Estimated by a model fitted to DFT

Task: estimate the surrogate HSE06 result for the Ca_Zn-Sn_In pair in InGaZnO4 [P2/m] (an ordered alloy).
Answer: complex binding energy with E_F at the conduction band's bottom 0.03 eV

Q: What does ML-estimated HSE06 give for the F_P-Ta_In pair in zinc-blende InP (remark: shallow levels aren't counted)?
A: The +2/+1 level, VBM-referenced is 0.95 eV.